Machine-learning estimates for materials that may not exist (not simulated directly):

When amorphous Y0.6Ti0.4O1.7 on GaN is calculated with ML-r2SCAN with hybrid band edges (remark: a learned potential made the glass; this method failed a lab check), the electron barrier is 1.2 eV.

When Cr1 Ir2 Ni8 (No. 12) is calculated with ML-r2SCAN, the estimated band gap is 0.0 eV.

We ran ML-r2SCAN on Ni1 Rh2 Sc3 Zn3 (No. 189) and found that its plasma frequency is 3.9 eV.

We ran ML-r2SCAN+U+rVV10 on copper metaborate (CuB2O4) (No. 14) and found that its shear modulus is 105 GPa.

We ran ML-r2SCAN on Al3 Ni3 Ti1 W1 (No. 55) and found that its plasma frequency is 3.2 eV.

We ran ML-r2SCAN on Cr3 Ga1 Mn2 Se10 Si1 (No. 44) and found that its hole mass is 2.5 m_e.

We ran ML-r2SCAN+rVV10 on LaAlO3 (110) (Pm-3m) on GaAs (100) (F-43m), lattice match 2 (remark: this method failed a lab check) and found that its work of separation is 1.0 J/m².

We ran ML-r2SCAN+rVV10 on amorphous Bi0.54Zr0.37Si0.09O1.73 (remark: a learned potential made the glass) and found that its Young's modulus is 68 GPa.

When NaYS2 (10-14) (R-3m) on CaPtF6 (12-32) (R-3), lattice match 2 is calculated with ML-r2SCAN+rVV10 (remark: this method failed a lab check), the work of separation is 0.8 J/m².

When Al5 Hf1 Ta1 Ti5 (No. 164) is calculated with ML-r2SCAN, the formation energy is -0.4 eV per atom.

We ran ML-r2SCAN+rVV10 on the (01-12) surface of Sr2Ca(AsO4)2 (R-3m) and found that its surface energy is 0.9 J/m².

When ScSe in contact with F-terminated diamond (100) is calculated with ML-r2SCAN, the interface energy is -3.5 J/m².